ML estimates for materials that may not exist.

When Sr2MnTiO5 [Ima2] is calculated with ML-r²SCAN+U (remark: without LO-TO splitting), the highest zone-center phonon frequency is 757 cm-1.
When Sc2ZnPdO6 [P21/c, monoclinic] is calculated with ML-r2SCAN, the mean electron effective mass is 2.6 m_e.
We ran an ML model of a learned potential on amorphous Al26S9Te65 and found that its density is 4.8 g/cm³.
We ran ML-r2SCAN on Ba4O(AsO4)2 [Pm-3n] and found that its mean electron effective mass is 0.5 m_e.
We ran ML-HSE06 + spin-orbit coupling on an InP/Al0.875Ga0.125As0.75Sb0.25 heterostructure, pseudomorphic on InP(001) (remark: this method failed a lab check) and found that its electron barrier from the first layer into the second is 0.5 eV.
We ran ML-r²SCAN+rVV10 on the interface between Ru(0001) and TaN-terminated Ta2N(11−21) (remark: this method failed a lab check) and found that its work of separation is 5.0 J/m².
When Ga vacancy in CuCdGaTe3 [Cm] (in the growth that favours it most) is calculated with ML-r²SCAN+rVV10 with HSE06 band edges (remark: further charges may be stable), the formation energy with Fermi level in mid gap is 0.9 eV.
When HgInAsS [R3m] is calculated with ML-r²SCAN and r²SCAN+rVV10, the electronic permittivity is 12.
When Nb_Tl in Sr2TlNbO6 [P21/c, monoclinic] (defect formation energy minimized over growth conditions) is calculated with ML-r²SCAN with HSE06 band edges (remark: further charges may be stable), the formation energy with Fermi level in mid gap is -0.7 eV.
When a dilute Rh solute in Se [Im-3m, cubic] is calculated with ML-r2SCAN, the heat of solution from its element is -1.2 eV.
We ran ML-r2SCAN on Ir6Zn2Al [P42/mnm, tetragonal] and found that its formation energy is -0.2 eV/atom.
We ran ML-r²SCAN+U on Ti3Ta2V4WO20 [Cmmm] and found that its estimated band gap is 0.7 eV.